Crystal  Symmetry  Theory  Imaginary dielectric function ε2 (interband only) at 0.75 eV
PuBe13ZnNi3W8  P-6m2, no. 187  ML-r²SCAN  55
Mg5Rh4As  P4/mmm  ML-r²SCAN  43.6
intermetallic Ag3Sr5  Cmmm, no. 65  ML-r²SCAN  37.9
intermetallic Ca2IrPtPd  Imm2, no. 44  ML-r²SCAN  27.2
magnesium aluminum cobalt germanide (MgAl7Co2Ge)  Pnn2, no. 34  ML-r²SCAN  33.4
intermetallic Rh2TaLa  I4/mmm, no. 139  ML-r²SCAN  38.2
strontium lanthanum silver antimonide (SrLa2Ag2Sb2)  R-3m, no. 166  ML-r²SCAN  10.3
SrMgPdSn2  P4/nmm  ML-r²SCAN  33.2
intermetallic InHf2Nb  P4/mmm, no. 123  ML-r²SCAN  30.7
barium palladium indium boride (Ba2Pd6InB)  R-3m, no. 166  ML-r²SCAN  31.7
IrNbGe2Sr2  P4mm, no. 99  ML-r²SCAN  11.9
intermetallic LuSc4  I4/m, no. 87  ML-r²SCAN  34.4
intermetallic ScAu  Pnma, no. 62  ML-r²SCAN  49.1
lanthanum arsenide (La6As5)  C2/m, no. 12  ML-r²SCAN  6.4
intermetallic Zr4Ni3Ir  Pmm2, no. 25  ML-r²SCAN  55
intermetallic MgCuPd6  P4/mmm, no. 123  ML-r²SCAN  42.5